Machine-learning estimates, not calculations

InGaZnO4 (P2/m), one Ba atom in place of a host In atom adjacent to Li on the Zn sublattice, an ordered alloy by estimated HSE06 -> energy released by the reaction Ba_In(0) + Li_Zn(0) → Ba_In–Li_Zn(0) 0.6 eV
B4 ZnO, nearest-neighbor pair of Si on the Zn site and Nb in place of one Zn atom by ML-HSE06 -> binding energy, neutral complex from neutral partners -0.92 eV
bixbyite In2O3, nearest-neighbor pair of a Si_In substitution and a Mo_In substitution by estimated HSE06 -> binding energy associated with Mo_In(+1) + Si_In(+1) → Mo_In–Si_In(+2) -0.07 eV
cubic diamond (C), 1NN complex of one In atom in place of a host C atom with the Co interstitial by ML-predicted HSE06 -> binding energy (positive if they attract) (between neutral defects) 4.26 eV